Neither calculated nor measured, every value below is a machine-learned model's estimate of what the named method would find. Some random noise has been added.

With surrogate HSE06, the binding energy (positive if they attract) (between neutral defects) for In on Si's site next to Ni on Ge's site in zinc-blende SiGe (F-43m, an ordered alloy) is about 0.3 eV.
Q: What is the surrogate HSE06 E_bind for neutral defects (> 0 is attractive) for a pair made of an Au dopant on a Ge site and a Sr dopant on a Si site in zincblende Si₀.₅Ge₀.₅ (long-range-ordered alloy)? A: 1.5 eV.
At the surrogate HSE06 level, the attachment energy (one extra neutral interstitial joining a neutral cluster, positive if bound) for interstitial Ti attached to a vacancy decorated with two Ga on adjacent substitutional sites in diamond cubic silicon is 2.4 eV.
With the surrogate HSE06 functional, the incremental binding energy (separate cluster and interstitial minus the combined complex, all neutral) for the complex formed when an extra Cl atom between lattice sites joins a vacancy whose nearest neighbours include four Sb in diamond cubic Si (Fd-3m) works out to 0.5 eV.
Note on a niobium–lanthanum defect pair (Nb_i–La_Si) in zinc-blende Si0.5Ge0.5 (chemically ordered alloy): binding energy (positive if they attract) (between neutral defects) with surrogate HSE06 is 2.0 eV.
At the surrogate HSE06 level, the binding energy (positive if they attract) (between neutral defects) for Zn_{Si}-Cd_{Si} in silicon is 1.09 eV.
The surrogate HSE06 data give the attachment energy (one extra neutral interstitial joining a neutral cluster, positive if bound) for a vacancy whose nearest neighbours include four In in germanium (Ge) with one B atom in an interstitial position attached as about 2.5 eV.
Using surrogate HSE06, we find that the E_bind (neutral pair from neutral constituents, positive = bound) for a cobalt dopant on a germanium site next to the oxygen interstitial (Co(Ge)–Oᵢ) in zinc blende SiGe (ordered mixed crystal) is 0.02 eV.
Estimated complex binding energy for neutral defects (energy released on pairing) for the N–Zn complex (Nᵢ–Znᵢ) in Ge (surrogate HSE06): 2.37 eV.
For F on Ge's site next to interstitial Nb in zinc-blende SiGe (F-43m, an ordered alloy), the binding energy (positive if they attract) (between neutral defects) at the surrogate HSE06 level of theory is 2.6 eV.
The surrogate HSE06 number for the binding energy of the complex (neutral pair from neutral constituents, positive if bound) of a complex of an interstitial Au atom and an interstitial O atom in zinc-blende Si0.5Ge0.5 (F-43m, ordered alloy) is about 0.9 eV.
Surrogate HSE06 predicts the binding energy (energy cost of separating the pair) for neutral pair from neutral constituents for a complex of a hydrogen interstitial defect and a sodium interstitial defect in diamond-cubic germanium to be 0.88 eV.
As for Li at an interstitial site added to a dopant-vacancy complex of composition NV in α-Ge (remark: all defects neutral), the incremental interstitial binding energy with surrogate HSE06 comes out at 2.1 eV.
The binding energy (positive if they attract) (between neutral defects) that surrogate HSE06 assigns to the Te_{Si}-Sb_{Si} complex in diamond cubic silicon is about 0.46 eV.
Here the binding energy (positive if they attract) (between neutral defects) for Ni on Si's site next to interstitial Hf in zinc-blende SiGe (F-43m, an ordered alloy) is given by surrogate HSE06 as about 2.28 eV.
Using surrogate HSE06, we find that the binding energy E_b (energy cost of separating the pair) for neutral pair from neutral constituents for the Sb-Zn pair (Sb(Si)–Zn(Si)) in zinc blende Si0.5Ge0.5 (chemically ordered alloy) is 1.52 eV.
[surrogate HSE06] The interstitial trapping energy (energy before capture minus energy after, neutral charge states throughout) for a monovacancy with four C substituted in its first shell in germanium with interstitial S attached is about 3.1 eV.
